## Li2MgGeO4 (space group Pc)
ML-r2SCAN, of the electrons alone, at long wavelengths results
refr. index: 1.68

## orthorhombic MnS2O5 (space group Pbcn)
ML-r2SCAN+U and HSE06 results
refr. index: 1.68